crystal; symmetry; system; method; remark; result
Ga5Pd2Y4; P2/m; -; ML-DFT-r2SCAN; -; estimated energy band gap 0.00 eV
junction between SrxPb1−xZrO3 (x = 0.5) and CaZrxSn1−xO3 (x = 0.5), coherently strained to (001)-oriented PbHfO3; -; -; an ML model of a dielectric-dependent hybrid + spin-orbit coupling; this method failed a lab check; valence band discontinuity ΔEv (positive if higher in Sr0.5Pb0.5ZrO3) 1.40 eV
Zn5Te4Se; Imm2; Li on Zn's site, in the growth that favours it most; ML-r²SCAN+rVV10 with HSE06 band edges; further charges may be stable; formation energy for EF in the middle of the band gap -0.20 eV
Sn4Cr5Ni; P4/mmm; -; ML-DFT-PBEsol; -; ρ(300 K) 52 μΩ cm
In4ScN5; Pnnm; -; ML-DFT-r2SCAN; without LO-TO splitting; ω_max(Γ) 676 cm⁻¹
monolayer antimonene on CoSi2(110); -; -; ML-r²SCAN+rVV10; -; energy per unit area to separate the interface into unrelaxed slabs 1.36 J m-2
K6Si2O7; P21/c; N replacing O (N_{O}); ML-r²SCAN with HSE06 band edges; further charges may be stable; (-1/0) defect level above the top of the valence band 2.78 eV
HfZrN2IBr; P2; C on N's site; an ML model of the study of a defect (r²SCAN+rVV10, against HSE06's band edges); further charges may be stable; defect formation enthalpy at mid-gap EF under the growth conditions most favourable to the defect 1.77 eV